A fitted model's guesses:

Ca2AgBiPbSe (R3) was studied in ML-r2SCAN meta-GGA, where its mean LO phonon frequency ω_LO equals 18 meV.

BiSe2 (Pa-3) was studied in ML-r2SCAN+rVV10 and r2SCAN, where its mean LO phonon frequency ω_LO equals 17 meV.

Mg2ZrO4 (Pbam) was studied in ML-r2SCAN meta-GGA, where its mean LO phonon frequency ω_LO equals 75 meV.

Within ML-r2SCAN+rVV10 and r2SCAN, InO(NO3) (Aem2) is found to have a mean LO phonon frequency ω_LO of 44 meV.

Na3Y3NpS8 (R-3m) was studied in ML-r2SCAN+rVV10 and r2SCAN, where its mean LO phonon frequency ω_LO equals 36 meV.

Be16Cd8TeSe21S2 (F-43m) was studied in ML-r2SCAN meta-GGA, where its mean LO phonon frequency ω_LO equals 40 meV.

Within ML-r2SCAN meta-GGA, Pr2Ca2GeO7 (P-421m) is found to have a mean LO phonon frequency ω_LO of 55 meV.

Within ML-r2SCAN meta-GGA, ordered Cs1.5Li0.5PaSe3 (C2/m) is found to have a mean LO phonon frequency ω_LO of 21 meV.

Within ML-r2SCAN meta-GGA, Ag3TaTe4 (P-43m) is found to have a mean LO phonon frequency ω_LO of 13 meV.

Within ML-r2SCAN+rVV10 and r2SCAN, CsZn4As3 (P4/mmm) is found to have a mean LO phonon frequency ω_LO of 21 meV.

ZnB4O7 (Pmn21) was studied in ML-r2SCAN meta-GGA, where its mean LO phonon frequency ω_LO equals 93 meV.

Within ML-r2SCAN meta-GGA, NpTl4Zn4O11 (P-1) is found to have a mean LO phonon frequency ω_LO of 36 meV.

NaInTe2 (R-3m) was studied in ML-r2SCAN meta-GGA, where its mean LO phonon frequency ω_LO equals 20 meV.

La3NiSiS7 (P1) was studied in ML-r2SCAN meta-GGA, where its mean LO phonon frequency ω_LO equals 31 meV.

Within ML-r2SCAN meta-GGA, Rb2SrP4O12 (I-4) is found to have a mean LO phonon frequency ω_LO of 40 meV.

Within ML-r2SCAN meta-GGA, ordered InAgSe1.5S0.5 (Cm) is found to have a mean LO phonon frequency ω_LO of 21 meV.

Within ML-r2SCAN meta-GGA, La2SF4 (R-3m) is found to have a mean LO phonon frequency ω_LO of 46 meV.

Within ML-r2SCAN+U, CaCuSe4O10 (P-1) is found to have a mean LO phonon frequency ω_LO of 47 meV.

Pr2Ti2O7 (Fd-3m) was studied in ML-r2SCAN meta-GGA, where its mean LO phonon frequency ω_LO equals 72 meV.

Within ML-r2SCAN+rVV10 and r2SCAN, Ga4SbP3 (P-43m) is found to have a mean LO phonon frequency ω_LO of 44 meV.

Within ML-r2SCAN meta-GGA, wurtzite-stannite Cu2CdSiS4 is found to have a mean LO phonon frequency ω_LO of 34 meV.

ordered Li2Se0.5S2.5 (C2/c) was studied in ML-r2SCAN meta-GGA, where its mean LO phonon frequency ω_LO equals 37 meV.

Sc2TcO5 (P-1) was studied in ML-r2SCAN meta-GGA, where its mean LO phonon frequency ω_LO equals 74 meV.

K2NaBi3Cl12 (C2) was studied in ML-r2SCAN+rVV10 and r2SCAN, where its mean LO phonon frequency ω_LO equals 25 meV.

GdBiTe3 (R3m) was studied in ML-r2SCAN+rVV10 and r2SCAN, where its mean LO phonon frequency ω_LO equals 15 meV.

Si4BP3Rh2 (I-42d) was studied in ML-r2SCAN meta-GGA, where its mean LO phonon frequency ω_LO equals 51 meV.

Within ML-r2SCAN meta-GGA, BaZr(BO3)2 (R-3c) is found to have a mean LO phonon frequency ω_LO of 57 meV.

Zn4Lu2O7 (P63/mmc) was studied in ML-r2SCAN meta-GGA, where its mean LO phonon frequency ω_LO equals 59 meV.

Within ML-r2SCAN+rVV10 and r2SCAN, Fe3Ag4IrSe6O26 (P21) is found to have a mean LO phonon frequency ω_LO of 43 meV.

Within ML-r2SCAN meta-GGA, Na2NiIn2S5 (Cm) is found to have a mean LO phonon frequency ω_LO of 29 meV.

Ca2SiO4 (R-3) was studied in ML-r2SCAN meta-GGA, where its mean LO phonon frequency ω_LO equals 65 meV.

Fr2PoBr6 (Fm-3m) was studied in ML-r2SCAN+rVV10 and r2SCAN, where its mean LO phonon frequency ω_LO equals 14 meV.